Approximate values from a learned model for possibly hypothetical materials

ML-r²SCAN+rVV10 on a learned potential's paths run on Sc8Se9 (space group R-3m), selenium diffusing interstitially, path: the easiest finished: diffusion barrier = 0.5 eV
ML-r²SCAN on a learned potential's paths run on ordered Cd0.5Hg0.5 (space group I4/m), vacancy-mediated mercury self-diffusion, path: the easiest finished: diffusion barrier = 0.3 eV
ML-r²SCAN+rVV10 on a learned potential's paths run on strontium monoselenide (space group Fm-3m), vacancy-mediated strontium self-diffusion, ion charge: 2, path: the easiest finished: diffusion barrier = 1.9 eV
ML-r²SCAN on a learned potential's paths run on Mg8Sn3B6Ru4 (space group Amm2), vacancy-mediated boron self-diffusion, path: the easiest finished: diffusion barrier = 1.9 eV
ML-HSE06 on a learned potential's paths run on Cr4SeS3 (space group P-43m), Cr migration by the vacancy mechanism, charge: 2, path: the easiest finished: diffusion barrier = 0.9 eV
ML-HSE06 on a learned potential's paths run on disodium tetraborate (space group P-1), vacancy-mediated boron self-diffusion, ion charge: 2, path: the easiest finished: diffusion barrier = 1.4 eV
ML-r²SCAN on a learned potential's paths run on orthorhombic perovskite yttrium orthoscandate, vacancy-mediated oxygen self-diffusion, ion charge: -2, path: the easiest finished: diffusion barrier = 0.5 eV
ML-HSE06 on a learned potential's paths run on Cs2RhCl4F2 (space group C2/m), vacancy-mediated rhodium self-diffusion, ion charge: 1, path: the easiest finished: diffusion barrier = 1.3 eV